Estimates from a network trained on simulations for known or invented materials:

non-crystalline YSeS (atomic ratio Y:Se:S = 13:55:32)
functional: ML-r2SCAN+rVV10
remark: a learned potential made the glass
density: 3.82 g/cm3

amorphous As31Ge33Se36
functional: ML-r2SCAN+rVV10
remark: a learned potential made the glass
density: 4.70 g/cm3